Estimates, from a fitted model

Each compound, then its ML-estimated heat of formation [eV atom⁻¹]
AgLaCs2F6, -3.15
LaNdO3 (space group Pnma, orthorhombic), -3.74
Ge3La2Te6, -0.89
NaH2OF, -1.82
Ti0.3Sn0.7O2, -2.34
CsN8 (space group P6222), 0.29
ZrB6, -0.34
AlSrSiO4F, -3.55
Ga24Na4, -0.10
PdBr (space group F-43m, cubic), -0.36
Co5Ba, 0.07
Co2Ni, -0.03
W7Ru, 0.02
ZrBr4, -1.58
TiAl2.43Zn0.57, -0.40
Ni2Rb2O3, -1.33
CoCl3, -0.87
La1.8Bi0.2S3, -2.23
Fe2Sc4Si5O18, -3.20
As2Os2O7, -1.17
Cs0.47Rb0.53SnI3, -1.00
N6Cl (space group Pnma, orthorhombic), 0.58
RuCr7O12, -2.18
Cd0.75Sr0.25O (space group Fm-3m, cubic), -1.77